Estimated by a model fitted to DFT

We ran surrogate hybrid DFT (HSE06) on the Lu_Sn-Si_Sn complex in rutile SnO2 and found that its E_bind (> 0 is attractive) for Lu_Sn (q = +1) + Si_Sn (q = +1) ⇌ (Lu_Sn-Si_Sn) (q = +2) is 0.65 eV.